ML estimates for materials that may not exist (not first-principles results)

formula & space group & functional & remark & r2SCAN E$_g$ w/o SOC [eV] \\
\hline
C15H14BrNO4 & P1 & ML-r²SCAN & - & 3.28 \\
monoclinic Sr$_3$Al$_2$P$_4$ & C2/c, No. 15 & ML-r²SCAN & - & 1.59 \\
Sr4AsSbCl2 & P2/m & ML-r²SCAN & - & 1.26 \\
triclinic Cu$_8$Ga$_7$TaO$_{16}$ & P1, No. 1 & ML-r²SCAN & - & 0.38 \\
orthorhombic Ca$_2$CeCdS$_5$ & Cmc2$_1$, No. 36 & ML-r²SCAN & - & 1.01 \\
monoclinic Ba$_2$SnTe$_4$ & P2$_1$/m, No. 11 & ML-r²SCAN & - & 0.80 \\
BaPbI2F2 & I4/mmm & ML-r²SCAN & - & 3.03 \\
tetragonal Ba$_2$SrHf$_3$O$_9$ & I4/mcm, No. 140 & ML-r²SCAN & - & 4.31 \\
monoclinic C$_{12}$H$_{18}$Cl$_2$O$_2$ & P2$_1$/c, No. 14 & ML-r²SCAN & - & 4.23 \\
monoclinic Rb$_6$AlSb$_3$ & P2$_1$/m, No. 11 & ML-r²SCAN & - & 0.96 \\
orthorhombic La$_2$Mg$_2$Te$_5$ & Pnma, No. 62 & ML-r²SCAN & - & 1.00 \\
monoclinic Na$_6$Pb$_2$S$_7$ & C2/c, No. 15 & ML-r²SCAN & - & 1.62 \\
TiMoO4F2 & Pm & ML-r²SCAN & - & 2.57 \\
rhombohedral Sm$_2$NiPtWO$_9$ & R3m, No. 160 & ML-r²SCAN & 4f levels left out & 1.85 \\
ZnBi2PdO6 & R3 & ML-r²SCAN & - & 1.04 \\
Ni3Ga4O9 & P21/c & ML-r²SCAN & - & 1.74 \\
monoclinic Rb$_3$NaCe$_2$Te$_6$ & C2/m, No. 12 & ML-r²SCAN & - & 0.84 \\
monoclinic AuAlS$_2$ & C2/c, No. 15 & ML-r²SCAN & - & 2.01 \\
TlSnRhCl6 & P312 & ML-r²SCAN & - & 1.65 \\
monoclinic Sr$_3$Ba$_2$Ge$_2$N$_6$ & C2/c, No. 15 & ML-r²SCAN & - & 1.86 \\
Sr2SiSeS2 & C2/m & ML-r²SCAN & - & 1.79 \\
Cs8TeSe3 & I4/mmm & ML-r²SCAN & - & 2.13 \\
hexagonal potassium nonachloroditungstate(III) & P6$_3$/m, No. 176 & ML-r²SCAN & - & 2.14 \\
Zn2WO4 & Imm2 & ML-r²SCAN & - & 0.83 \\
tetragonal HfSnO$_4$ & P4$_2$/nmc, No. 137 & ML-r²SCAN & - & 3.37 \\
orthorhombic lanthanum sulfide iodide & Pmmn, No. 59 & ML-r²SCAN & - & 3.29 \\
monoclinic SnUTe$_2$O$_8$ & P2$_1$/c, No. 14 & ML-r²SCAN & - & 1.80 \\
Ba6RhP2Br3 & C2/m & ML-r²SCAN & - & 1.76 \\
Rb2TlRh3F12 & R-3m & ML-r²SCAN & - & 1.36 \\
monoclinic selenium monosulfide & C2, No. 5 & ML-r²SCAN & - & 1.57 \\
monoclinic ordered Cs$_{0.4}$Li$_{0.6}$Br & C2/m, No. 12 & ML-r²SCAN & - & 5.22 \\
orthorhombic AgMgI$_3$ & Ibca, No. 73 & ML-r²SCAN & - & 3.03 \\